# Approximate values from a learned model for materials that may not exist

| formula | symmetry | system | functional | remark | result |
|---|---|---|---|---|---|
| rhombohedral ScCl₃(0001)/hexagonal Al₅C₃N(0001) stack | - | - | ML-r²SCAN+rVV10 | this method failed a lab check | work of separation 0.25 J/m² |
| In0.375Ga0.625As0.125Sb0.875/In0.875Ga0.125As0.375P0.625 on InAs(110) | - | - | ML-HSE06 + spin-orbit coupling | this method failed a lab check | hole barrier from the first layer into the second 0.81 eV |
| CaTb₆Cd₆Sb₄Ir₃ | #189 | - | ML-r2SCAN meta-GGA | - | shear modulus 40.4 GPa |
| Rh(111)/corundum-structured In₂O₃(11−20) | - | - | ML-r²SCAN+rVV10 with HSE06 band edges | - | electron barrier -0.15 eV |
| Y₄SiN₄ | #63 | (1 1 0) surface plane | ML-r2SCAN meta-GGA | - | work function 2.62 eV |
| Mg₂Ti₃O₈ | #186 | - | ML-r²SCAN+U and HSE06 | - | static dielectric constant 34.2 |
| Bi₂MgMnO₆ | #146 | (11-23) surface plane, from the bulk band edges | ML-HSE06 hybrid DFT | - | ionization potential 6.60 eV |
| TaGa/a-ZrO₂ gate stack | - | - | ML-r2SCAN meta-GGA | a learned potential made the glass; this method failed a lab check | effective work function 4.05 eV |